ML-r²SCAN+U predicts that hexagonal cesium manganese cobalt oxide (CsMn2CoO6) [P63/mcm, no. 193] has a largest atomic moment of 2.7 μB.